{"compound": "Pb (111) on a corundum-structured In2O3 (0001) substrate", "method": "ML-r2SCAN+rVV10", "remark": "this method failed a lab check", "work of interfacial separation per unit area [J m⁻²]": 0.99}
{"compound": "Cr(110) on W-ended W2B(001) (CuAl2 structure)", "method": "ML-r2SCAN+rVV10", "remark": "this method failed a lab check", "work of interfacial separation per unit area [J m⁻²]": 5.22}